Predictions of a model fitted to DFT for known or invented materials (not simulated directly)

When BaCaTi4CrO13 [P-1] is calculated with ML-r2SCAN, the conduction-band effective mass along c is 10.2 mₑ.

We ran ML-r2SCAN on Sc3Hf4Al [Pmmm] and found that its light transmittance τ_v of a 10 nm layer is 26.2 %.